Estimates, from a fitted model

Columns: ML-estimated compression modulus [GPa]; ML-estimated formation energy [eV/atom]; ML-estimated thermal conductivity [W/(m K)]; ML-estimated melting point [kelvin]; ML-estimated Young's modulus [GPa]
Ca2TiO4: 140 -3.4 3.3 2100 203
CdSn(OH)6: 47 -1.3 1.6 770 60
Nb2Se3O14: 29 -1.5 3.6 860 67
YSmTe3: 51 -1.6 1.0 1700 61
P3W: 170 -0.37 15 1700 264
Zr8B: 100 -0.26 10 1700 121
CuMgBa2SeO3: 76 -2.4 1.8 1600 102
Mg2NiH6: 62 -0.21 10 920 104
Hf0.747Zr0.083GeTe4: 29 -0.54 0.9 1200 44.3
MgIn2S6Pb2: 53 -0.8 0.74 1200 67
K4H3ClS3 [P21/m]: 14 -1.1 1.5 640 17.1
Ti4Lu3 [R-3]: 72 -0.06 8 1500 87
LiP4Ru6: 210 -0.59 13 1800 210
Ir5FeSc2P2: 240 -0.9 4.2 1900 255
Lu3Cs2C12O18: 49 -1.8 2.3 1100 57
GaTi2NaO6: 120 -2.8 3.2 1600 169
Y2SiP6Se20: 21 -0.54 1.2 890 26.7
NP: 59 -0.02 48 910 138
SiNiO3: 140 -2.4 7.1 1800 200
Na0.54Ca0.46Mg0.19Ti0.81Si2O6: 120 -3.1 2.8 1600 153
FeMg2Cl6: 26 -1.9 2.3 890 37.2
ZnB6C: 180 -0.08 20 2000 343
SnRb2Sb2 [Ibam]: 16 -0.42 1.0 810 18.6
Fe2B3: 250 -0.27 34 1800 359
CoH2WO5: 73 -1.6 2.3 1000 86
Fe2Mg10Lu: 54 -0.02 15 970 76
Bi3Gd4: 58 -1.0 1.4 1900 74
MgZrO3: 160 -3.5 7.3 2300 239
Ta0.63W0.37B [Cmcm]: 330 -0.70 49 3200 546
TeMoFe: 67 -0.09 6.3 1400 91
BaSrC2O6: 54 -2.5 1.3 1300 66
Ni(BrO3)2: 32 -0.25 3.0 680 52